Machine-learning estimates, not calculations

Pm-3m Cu3Au(100) on Pnma NaMgF3(001) / ML-estimated r²SCAN+rVV10 (remark: this method failed a lab check: work of separation) / work of separation: 0.54 J/m²
In(001) [I4/mmm]/Y6WO12(11-20) [R-3] interface / ML-estimated r²SCAN+rVV10 (remark: this method failed a lab check: work of separation) / work of separation: 0.8 J/m²
Fm-3m Ni(110) on I4/mmm Mn3Ga(001) / ML-estimated r²SCAN+rVV10 / work of separation: 4.14 J/m²
MoO2(001) [P42/mnm]/CaTe(100) [Fm-3m] interface / ML-estimated r²SCAN+rVV10 (remark: this method failed a lab check: work of separation) / work of separation: 0.79 J/m²
TiSi2(001) [Cmcm]/AgInS2(110) [I-42d] interface / ML-estimated r²SCAN+rVV10 (remark: this method failed a lab check: work of separation) / work of separation: 1.36 J/m²
Te(10-10) [P3121]/Ba2PbO4(110) [I4/mmm] interface / ML-estimated r²SCAN+rVV10 / work of separation: 0.45 J/m²
MoS2(0001) [P63/mmc]/SnWO4(010) [Pnna] interface / ML-estimated r²SCAN+rVV10 / work of separation: 0.2 J/m²
Nb3B2(111) [P4/mbm]/Ru(0001) [P63/mmc] interface / ML-estimated r²SCAN+rVV10 / work of separation: 5.18 J/m²
Pm(0001) [P63/mmc]/SrMg2Bi2(0001) [P-3m1] interface / ML-estimated r²SCAN+rVV10 (remark: this method failed a lab check: work of separation) / work of separation: 1.53 J/m²
Fd-3m Ge(111) on Fmmm Cs2P3(111) / ML-estimated r²SCAN+rVV10 / work of separation: 0.51 J/m²
Ti3O(0001) [P-31c]/LaPd3(111) [Pm-3m] interface / ML-estimated r²SCAN+rVV10 / work of separation: 3.78 J/m²
ZnCr2O4(100) [Fd-3m]/RuSe2(100) [Pa-3] interface / ML-estimated r²SCAN+rVV10 / work of separation: 1.71 J/m²
AuSn4(001) [Ccce]/Bi4Se3(0001) [R-3m] interface / ML-estimated r²SCAN+rVV10 / work of separation: 0.48 J/m²
R-3m PdCoO2(01-15) on Pm-3m TiIr3(111) / ML-estimated r²SCAN+rVV10 / work of separation: 3.07 J/m²
PrHg(110) [Pm-3m]/Cr5B3(101) [I4/mcm] interface / ML-estimated r²SCAN+rVV10 / work of separation: 3.2 J/m²
Os(10-11) [P63/mmc]/W5Si3(110) [I4/mcm] interface / ML-estimated r²SCAN+rVV10 / work of separation: 6.01 J/m²